Estimated by a model fitted to DFT

1. HfSiO4 (I41/amd), vacancy-mediated S diffusion, zircon-type, on O's site, paired with a vacancy of O, charge -2: estimated r2SCAN rate-limiting migration barrier 4.43 eV